Estimates, from a fitted model

K$_2$S$_3$Sn features an ML-estimated band gap of 2.5 electron volts.
The ML-estimated band gap of Zn$_{0.22}$Hg$_{0.78}$Te takes the value 0.12 eV.
entry: Sc3As | ML-estimated elastic constant C44 | 50 GPa
Na$_3$PH$_6$O$_7$: ML-estimated modulus of compression = 37 GPa
OK so La$_3$Si$_2$Cl$_3$O$_{6.72}$S$_{0.28}$ has an ML-estimated energy gap of 5.99 eV.
Yb$_2$MnCu$_{0.5}$Ca$_{0.5}$O$_6$'s ML-estimated static dielectric constant is 22.0.
Take the ML-estimated bulk modulus B of Gd$_{0.95}$Tb$_{0.05}$CoO$_{2.968}$ to be 165 GPa.
Does anyone have the ML-estimated fundamental gap of Sr7SiGe2O5 handy?
It's 1.25 eV.
ML-estimated energy gap of RbGdZn$_2$Se$_3$S is 1.84 electron-volts at RT.
The material of interest, CrNO3, has an ML-estimated linear thermal expansion coefficient of 24.7 10⁻⁶ K⁻¹.
material=CeZnCuS$_3$, property=ML-estimated fundamental gap, value=1.38 eV
AgBeBi displays an ML-estimated thermal conductivity of 13.2 W/(m K).